1. Sr3AuN2 in C2/c: ML-r2SCAN meta-GGA cohesion energy 3.71 eV/atom
2. magnesium bismuth sulfide (MgBi6S8) in #225: ML-r2SCAN meta-GGA cohesion energy 3.05 eV/atom
3. niobium platinum carbide (NbPtC) in #31: ML-r2SCAN meta-GGA cohesion energy 7.03 eV/atom
4. Zr6Al3Fe8Si6C2 in #129: ML-r2SCAN meta-GGA cohesion energy 5.62 eV/atom
5. ZnSiSbAs in #160: ML-r2SCAN+rVV10 cohesion energy 3.14 eV/atom
6. SiSTe2 in #47: ML-r2SCAN+rVV10 cohesion energy 3.30 eV/atom
7. ScSi3Pd4 in Pm: ML-r2SCAN meta-GGA cohesion energy 4.98 eV/atom
8. potassium lithium bismuth bromide (KLiBiBr6) in #21: ML-r2SCAN+rVV10 cohesion energy 2.69 eV/atom